Estimated by a model fitted to DFT

When P4/mmm CoPt(001) on Pm-3m LaAlO3(110) is calculated with ML-estimated r²SCAN+rVV10 (remark: this method failed a lab check: work of separation), the W_sep is 1.7 J m-2.

When a hexagonal PtSn (101̄0)/orthorhombic DyCl₃ (010) stack is calculated with ML-estimated r²SCAN+rVV10 (remark: this method failed a lab check: work of separation), the W_sep is 0.3 J m-2.

When a monoclinic BaBiO₃ (101̄)/orthorhombic RuP₂ (010) stack is calculated with ML-estimated r²SCAN+rVV10, the W_sep is 2 J m-2.

When a hexagonal WC (112̄0)/trigonal GaAsO₄ (0001) stack is calculated with ML-estimated r²SCAN+rVV10 (remark: this method failed a lab check: work of separation), the W_sep is 2.2 J m-2.

We ran ML-estimated r²SCAN+rVV10 on PdCoO₂ (011̄2) covered by Cu₃Au (111) (remark: this method has passed no lab check, and failed one on pairs that react) and found that its W_sep is 2 J m-2.

We ran ML-estimated r²SCAN+rVV10 on I4/mmm Sm2O2Te(101) on Pmn21 Ag3PSe4(010) and found that its W_sep is 0.6 J m-2.

We ran ML-estimated r²SCAN+rVV10 on P-3m1 Ta2C(0001) on Im-3m Na(111) and found that its W_sep is 1.6 J m-2.

We ran ML-estimated r²SCAN+rVV10 on Pmmn Ag3Sn(100) on Cmcm Y3Ge4(001) and found that its W_sep is 1.6 J m-2.

When a trigonal Li₂CeP₂ (0001)/orthorhombic LaOS (110) stack is calculated with ML-estimated r²SCAN+rVV10, the W_sep is 0.9 J m-2.

When an orthorhombic TiGe₂ (111)/orthorhombic CuSbS₂ (001) stack is calculated with ML-estimated r²SCAN+rVV10 (remark: this method failed a lab check: work of separation), the W_sep is 0.6 J m-2.

We ran ML-estimated r²SCAN+rVV10 on N-terminated ε-TaN-structured TaN (112̄1) covered by Ba (110) (remark: this method has passed no lab check, and failed one on pairs that react) and found that its W_sep is 2.3 J m-2.

We ran ML-estimated r²SCAN+rVV10 on a trigonal TiSe₂ (0001)/tetragonal TiAl₃ (112) stack and found that its W_sep is 1.1 J m-2.

We ran ML-estimated r²SCAN+rVV10 on a cubic K (100)/cubic Au (100) stack and found that its W_sep is 1.4 J m-2.

When Pm-3n Nb3Ge(111) on P21/c Co2Al9(101) is calculated with ML-estimated r²SCAN+rVV10, the W_sep is 3.9 J m-2.

When Cmcm ScGe2(010) on Fd-3m Si(111) is calculated with ML-estimated r²SCAN+rVV10 (remark: this method failed a lab check: work of separation), the W_sep is 2.4 J m-2.

We ran ML-estimated r²SCAN+rVV10 on a tetragonal Hf₂Si (001)/cubic ScPd₃ (100) stack and found that its W_sep is 4.8 J m-2.